A fitted model's guesses.

ML-r2SCAN+rVV10 gives orthorhombic BiNi4AsSe2 (#32) an elastic modulus c44 of 33.5 GPa. ML-r²SCAN predicts that Co3Pt (Pm-3m) has an elastic modulus c44 of 147.8 GPa. ML-r²SCAN predicts that monoclinic BiAsSe (#12) has an elastic modulus c44 of 20.4 GPa. ML-r²SCAN predicts that tetragonal SiIn6Au (#123) has an elastic modulus c44 of 8.9 GPa. ML-r²SCAN predicts that rhombohedral Sr-Ba-Pd-Au compound SrBaPd2Au4 (#166) has an elastic modulus c44 of 18.1 GPa. ML-r2SCAN+U gives orthorhombic SrCoC2O6 (#33) an elastic modulus c44 of 31.1 GPa. ML-r²SCAN predicts that monoclinic Pd5Cu2TiY5Li (#6) has an elastic modulus c44 of 29.8 GPa. ML-r²SCAN gives tetragonal thulium copper antimonide Tm3Cu3Sb4 (#114) an elastic modulus c44 of 49.6 GPa. ML-r²SCAN gives Mg2SnP2 (I-42d) an elastic modulus c44 of 24.1 GPa. ML-r²SCAN predicts that Y3CoOs2 (Cmmm) has an elastic modulus c44 of 46.1 GPa. ML-r²SCAN gives monoclinic La6Si2O3N (#12) an elastic modulus c44 of 48.9 GPa. ML-r2SCAN+U predicts that rhombohedral lanthanum cobalt rhodium oxide La2CoRhO6 (#148) has an elastic modulus c44 of 73.1 GPa.